ML-r²SCAN+U gives LiNiAsO4 (Pnma) an electron band mass of 0.50 m_e.
ML-r²SCAN+rVV10 with HSE06 band edges gives C2/m Gd3BiO3(100) on R-3m RbSmS2(0001) (remark: 4f levels left out) a VBM of the film relative to the substrate of 1.85 eV.
ML-r²SCAN+rVV10 with HSE06 band edges predicts that Ir(001)/LiF(001) has an n-SBH of 6.67 eV.
ML-r2SCAN gives Sr2LaTaO6 (#14) an electron band mass of 0.93 m_e.
ML-r2SCAN gives Cs6TlGaSb4 (#11) a bulk modulus K of 11.3 GPa.
ML-r²SCAN+rVV10 predicts that R-3 ZnPtF6(01-12) on Fd-3m Ge(110) (remark: this method failed a lab check) has a W_sep of 1.15 J m-2.
ML-r²SCAN+rVV10 gives RbInMo4 (#5) a bulk modulus K of 54 GPa.
ML-HSE06 predicts that Ra3WO6 (#14) has an ε_inf of 4.05.
ML-r²SCAN+rVV10 with HSE06 band edges gives the Rb2S3(110)/cubic ZnS(110) heterojunction a VBM of the film relative to the substrate of 1.23 eV.
ML-HSE06 gives Li3SBr7 (#8) an estimated energy band gap of 2.44 eV.
an ML model of the study of a defect (r²SCAN, against HSE06's band edges, with one trapped carrier's self-interaction removed) predicts that the sodium interstitial (Na_i) in BeGa2SiN4 (#82) (remark: further charges may be stable) has a ΔEf of the defect at midgap under optimal growth conditions for its formation of 5.39 eV.
ML-HSE06 predicts that a KMnGeF5(113) slab (#38) (from the bulk band edges) has a valence band maximum below the vacuum level of 6.29 eV.
ML-r2SCAN gives Y3Zr13B2N12 (Pm-3m) a modulus of elasticity in shear of 147 GPa.
ML-HSE06+SOC predicts that the Ga0.875Al0.125Sb/Al0.375In0.625As heterojunction, (001) orientation, at the in-plane lattice constant of AlAs0.75Sb0.25 (remark: this method failed a lab check) has a CBM of the second layer relative to the first layer of -0.44 eV.
an ML model of a dielectric-dependent hybrid+SOC gives the β-In0.25Al0.75GaO3/β-Al1.25In0.5Ga0.25O3 heterojunction, (010) orientation, at the in-plane lattice constant of β-Ga2O3 (remark: this method failed a lab check) a CBM of the second layer relative to the first layer of -0.12 eV.
an ML model of a dielectric-dependent hybrid+SOC predicts that the PbTi0.25Zr0.75O3/KNbO3 heterojunction, (001) orientation, at the in-plane lattice constant of SrTiO3 (remark: this method failed a lab check) has a CBM of the second layer relative to the first layer of -1.16 eV.